# Approximate values from a learned model for real and hypothetical materials

Calculations on K4Si2O[Ga4O8(OH)]2 [Pmmn, no. 59] with ML-r2SCAN shifted to the HSE06 gap yield an Abbe number (ν_d) of 56.0.